Formula; Symmetry; Case; Theory; Result
tetragonal Tl₂HgSnTe₄; I4̄2m, No. 121; -; ML-r2SCAN+rVV10 and r2SCAN; maximum longitudinal piezoelectric strain constant 7 pC/N
tetragonal Ti₈InGaBi₁₀; P4₂/nmc, No. 137; -; ML-r2SCAN; elastic constant C66 52 GPa
strontium orthovanadate (0001) on trigonal silica(101̄0), fit 2; -; -; ML-r2SCAN+rVV10 with HSE06 band edges; conduction band step from SiO₂ to Sr₃V₂O₈ -2.0 eV
tetragonal Sr₂LaAl₇; P4̄m2, No. 115; -; ML-r2SCAN; interband imaginary permittivity ε″ at 0.75 eV 29
rhombohedral SrGa₂Sb₂O₇; R32, No. 155; -; ML-r2SCAN; Debye characteristic temperature from the first moment of the phonon spectrum 631 K
tetragonal CuCrMnO₆; P4₂nm, No. 102; evaluated at temperature T = 300 K; ML-r2SCAN+U; 4ph percentage of the scattering rate of heat-carrying modes 4.8
trigonal InAlVF₆; P312, No. 149; -; ML-r2SCAN+U shifted to the HSE06 gap; n_⊥c (λ = 589 nm) 1.6
orthorhombic Mg₃CaO₄; Pmmm, No. 47; (001) surface plane, from the bulk band edges; ML-HSE06; electron affinity -0.5 eV
orthorhombic Sr₃Sc₆Co₉Ag₅P₃; Amm2, No. 38; -; ML-r2SCAN; reflectance at 633 nm 52 %
tetragonal Bi₂TeP₂Se; I4₁/acd, No. 142; -; ML-r2SCAN; V/N 28 Å^3/atom
orthorhombic CdH₂SeBr₂; Cmc2₁, No. 36; -; ML-r2SCAN+SOC; k-linear spin-splitting coefficient of the valence band 0.122 eV Å
Rh3Cu; C2/m; -; ML-r2SCAN; universal elastic anisotropy index 0.4